Values estimated by a neural network for possibly hypothetical materials (not calculations):

With ML-HSE06 + spin-orbit coupling, we obtain for the In0.9375Al0.0625As0.875Sb0.125/MgS1−xTex (x = 0.4375) interface (substrate: InP(001)) (remark: this method failed a lab check) a valence band discontinuity ΔEv (positive if higher in In0.9375Al0.0625As0.875Sb0.125) of 1.2 eV.
Calculations on the InxGa1−xAs (x = 0.75)/In0.5625Al0.4375As0.5625Sb0.4375 interface (substrate: In0.75Al0.25As(001)) with ML-HSE06 + spin-orbit coupling (remark: this method failed a lab check) yield a valence band discontinuity ΔEv (positive if higher in In0.75Ga0.25As) of -0.2 eV.
With ML-HSE06 + spin-orbit coupling, we obtain for the ZnxMg1−xS (x = 0.25)/Al0.3125Ga0.6875As0.5625P0.4375 interface (substrate: InP(001)) (remark: this method failed a lab check) a valence band discontinuity ΔEv (positive if higher in Zn0.25Mg0.75S) of -1.9 eV.
With ML-HSE06 + spin-orbit coupling, we obtain for the AlxGa1−xAs (x = 0.9375)/AlAs1−xSbx (x = 0.5625) interface (substrate: GaAs(001)) (remark: this method failed a lab check) a valence band discontinuity ΔEv (positive if higher in Al0.9375Ga0.0625As) of -0.9 eV.
Calculations on the AlAs1−xPx (x = 0.75)/Al0.5625Ga0.4375As0.75P0.25 interface (substrate: GaP(001)) with ML-HSE06 + spin-orbit coupling (remark: this method failed a lab check) yield a valence band discontinuity ΔEv (positive if higher in AlAs0.25P0.75) of -0.6 eV.
With ML-HSE06 + spin-orbit coupling, we obtain for CdSe0.25Te0.75/Zn0.1875Cd0.6875Mg0.125Te on MgTe(110) (remark: this method failed a lab check) a valence band discontinuity ΔEv (positive if higher in CdSe0.25Te0.75) of 0.0 eV.
With ML-HSE06 + spin-orbit coupling, we obtain for the In0.625Ga0.375As0.9375P0.0625/InxAl1−xP (x = 0.1875) interface (substrate: InAs0.625P0.375(001)) (remark: this method failed a lab check) a valence band discontinuity ΔEv (positive if higher in In0.625Ga0.375As0.9375P0.0625) of 0.4 eV.
With ML-HSE06 + spin-orbit coupling, we obtain for the In0.875Ga0.125As0.875Sb0.125/Si interface (substrate: GaAs(001)) (remark: this method failed a lab check) a valence band discontinuity ΔEv (positive if higher in In0.875Ga0.125As0.875Sb0.125) of 0.6 eV.
With ML-HSE06 + spin-orbit coupling, we obtain for the AlxGa1−xAs (x = 0.9375)/ZnS1−xSex (x = 0.75) interface (substrate: GaAs(110)) (remark: this method failed a lab check) a valence band discontinuity ΔEv (positive if higher in Al0.9375Ga0.0625As) of 0.7 eV.
Calculations on Zn0.25Cd0.75Se/Al0.5625Ga0.4375As0.75P0.25 on GaAs(001) with ML-HSE06 + spin-orbit coupling (remark: this method failed a lab check) yield a valence band discontinuity ΔEv (positive if higher in Zn0.25Cd0.75Se) of -0.4 eV.
With ML-HSE06 + spin-orbit coupling, we obtain for Al0.875Ga0.125Sb/AlSb on InP(110) (remark: this method failed a lab check) a valence band discontinuity ΔEv (positive if higher in Al0.875Ga0.125Sb) of 0.1 eV.
Calculations on Si0.03125Ge0.96875/In0.9375Al0.0625P on InP(001) with ML-HSE06 + spin-orbit coupling (remark: this method failed a lab check) yield a valence band discontinuity ΔEv (positive if higher in Si0.03125Ge0.96875) of 1.1 eV.
Calculations on GaAs0.75Sb0.25/In0.125Al0.0625Ga0.8125As0.4375P0.5625 on Ge(001) with ML-HSE06 + spin-orbit coupling (remark: this method failed a lab check) yield a valence band discontinuity ΔEv (positive if higher in GaAs0.75Sb0.25) of 0.6 eV.
Calculations on the HgxZn1−xSe (x = 0.0625)/Si0.28125Ge0.65625Sn0.0625 interface (substrate: Ge(110)) with ML-HSE06 + spin-orbit coupling (remark: this method failed a lab check) yield a valence band discontinuity ΔEv (positive if higher in Hg0.0625Zn0.9375Se) of -1.3 eV.
With ML-HSE06 + spin-orbit coupling, we obtain for In0.0625Ga0.9375As/In0.6875Ga0.3125P on In0.1875Al0.8125As0.8125Sb0.1875(001) (remark: this method failed a lab check) a valence band discontinuity ΔEv (positive if higher in In0.0625Ga0.9375As) of 0.5 eV.
With ML-HSE06 + spin-orbit coupling, we obtain for In0.875Ga0.125As/In0.6875Al0.3125As on GaAs(001) (remark: this method failed a lab check) a valence band discontinuity ΔEv (positive if higher in In0.875Ga0.125As) of 0.2 eV.
With ML-HSE06 + spin-orbit coupling, we obtain for the Si1−xGex (x = 0.15625)/Si1−xGex (x = 0.1875) interface (substrate: Ge(110)) (remark: this method failed a lab check) a valence band discontinuity ΔEv (positive if higher in Si0.84375Ge0.15625) of 0.0 eV.
With ML-HSE06 + spin-orbit coupling, we obtain for the InAs/Al0.5625Ga0.4375As0.4375Sb0.5625 interface (substrate: InAs(001)) (remark: this method failed a lab check) a valence band discontinuity ΔEv (positive if higher in InAs) of -0.2 eV.
Calculations on the In0.4375Al0.5625As0.5625P0.4375/Hg0.0625Mg0.9375S0.6875Te0.3125 interface (substrate: InP(001)) with ML-HSE06 + spin-orbit coupling (remark: this method failed a lab check) yield a valence band discontinuity ΔEv (positive if higher in In0.4375Al0.5625As0.5625P0.4375) of 0.6 eV.
With ML-HSE06 + spin-orbit coupling, we obtain for the In0.5Al0.1875Ga0.3125As/InxAl1−xAs (x = 0.3125) interface (substrate: InP(001)) (remark: this method failed a lab check) a valence band discontinuity ΔEv (positive if higher in In0.5Al0.1875Ga0.3125As) of 0.2 eV.
With ML-HSE06 + spin-orbit coupling, we obtain for Si0.75Ge0.25/Sn on GaAs(001) (remark: this method failed a lab check) a valence band discontinuity ΔEv (positive if higher in Si0.75Ge0.25) of -0.6 eV.
With ML-HSE06 + spin-orbit coupling, we obtain for the AlAs1−xPx (x = 0.5625)/In0.6875Al0.3125As0.375P0.625 interface (substrate: In0.75Ga0.25As0.0625P0.9375(001)) (remark: this method failed a lab check) a valence band discontinuity ΔEv (positive if higher in AlAs0.4375P0.5625) of -0.2 eV.
With ML-HSE06 + spin-orbit coupling, we obtain for the InxGa1−xSb (x = 0.3125)/In0.375Al0.625As0.5Sb0.5 interface (substrate: InAs(001)) (remark: this method failed a lab check) a valence band discontinuity ΔEv (positive if higher in In0.3125Ga0.6875Sb) of 0.7 eV.
With ML-HSE06 + spin-orbit coupling, we obtain for the In0.125Al0.25Ga0.625P/AlAs1−xPx (x = 0.1875) interface (substrate: MgS0.875Se0.125(110)) (remark: this method failed a lab check) a valence band discontinuity ΔEv (positive if higher in In0.125Al0.25Ga0.625P) of 0.1 eV.